# Approximate values from a learned model for materials that may not exist (not first-principles results)

We ran ML-r2SCAN on Zr4Ni3Zn [Pmm2, orthorhombic] and found that its plasma energy ħω_p is 3.01 eV.
When Pd4IrMg [Cmmm, orthorhombic] is calculated with ML-r2SCAN, the plasma energy ħω_p is 4.49 eV.
We ran ML-r2SCAN on Zr6PtPb [Pm-3] and found that its plasma energy ħω_p is 2.99 eV.
We ran ML-r2SCAN on Y4NiGa3 [P4/mmm, tetragonal] and found that its plasma energy ħω_p is 3.61 eV.
We ran ML-r2SCAN on TaRh6Tl5 [P-3m1, trigonal] and found that its plasma energy ħω_p is 3.10 eV.
When Sc4Ir2PdZn [P422, tetragonal] is calculated with ML-r2SCAN, the plasma energy ħω_p is 4.13 eV.
We ran ML-r2SCAN on Ca2Pd6Ge [P-3m1, trigonal] and found that its plasma energy ħω_p is 4.04 eV.
When LaMg4Si2 [P42/mnm, tetragonal] is calculated with ML-r2SCAN, the plasma energy ħω_p is 3.13 eV.
We ran ML-r2SCAN on Tb2Mg10Sc2In3Cu3 [Amm2, orthorhombic] and found that its plasma energy ħω_p is 3.02 eV.
We ran ML-r2SCAN on BaCo12B6 [R-3m, rhombohedral] and found that its plasma energy ħω_p is 2.54 eV.
When FeOsP [P-62m] is calculated with ML-r2SCAN, the plasma energy ħω_p is 2.12 eV.
When SrY5Mo4 [P4/mmm] is calculated with ML-r2SCAN, the plasma energy ħω_p is 3.21 eV.
When Zr3Tl2VSe4S5 [R-3m, rhombohedral] is calculated with ML-r2SCAN+rVV10, the plasma energy ħω_p is 0.97 eV.
We ran ML-r2SCAN on K3Pd8Hg [R3m] and found that its plasma energy ħω_p (r2SCAN) is 3.25 eV.
When Hf3RhPd2Ga3 [P-6, hexagonal] is calculated with ML-r2SCAN, the plasma energy ħω_p is 2.80 eV.
We ran ML-r2SCAN, from the Fermi surface on N2AuAl5 [Pbam, orthorhombic] and found that its direction-averaged plasma frequency is 4.27 eV.